Learned estimates of DFT results for possibly hypothetical materials

At the ML-hybrid DFT (HSE06) level, the hexagonal AlYO3(10-11) surface [P63/mmc, no. 194] (from the bulk band edges) shows an ionization energy of 5.7 eV.
At the ML-DFT (r2SCAN) level, tetragonal Cd3SiO5 [P4/nmm, no. 129] shows a CBM effective mass of 0.27 m_0.